A fitted model's guesses for known or invented materials (not simulated directly):

ML-DFT (r2SCAN) run on InHfCoPt (F-43m, cubic) finished: absorption cross section per unit volume of a small sphere in water from 400 to 700 nm = 10.6 μm²/μm³
ML-DFT (r2SCAN) run on Ni9PdAl2 (P4/mmm, tetragonal) finished: absorption cross section per unit volume of a small sphere in water from 400 to 700 nm = 16.7 μm²/μm³